Estimates from a network trained on simulations for materials that may not exist (not simulated directly):

K2Zn13Se14 in P-4m2 / ML-r²SCAN and r²SCAN+rVV10 / low-frequency dielectric constant: 10.2
ordered Mg0.25Hg0.25Zn0.5Se in I-4 / ML-r²SCAN and PBEsol+U / low-frequency dielectric constant: 11.6
BiSb7S12 in C2/m / ML-r²SCAN and r²SCAN+rVV10 / low-frequency dielectric constant: 97
Ag5Co2F12 in C2/m / ML-PBEsol+U / low-frequency dielectric constant: 8.9
AlGe3N5 in R3m / ML-DFT-r2SCAN / low-frequency dielectric constant: 11.1
Rb2CaNiHgBr8 in C2/m / ML-r²SCAN and r²SCAN+rVV10 / low-frequency dielectric constant: 7.9
Ba3P5O14N in Pc / ML-r²SCANh / low-frequency dielectric constant: 7.9
SrCa5S6 in C2/m / ML-r²SCAN+rVV10 / low-frequency dielectric constant: 10.9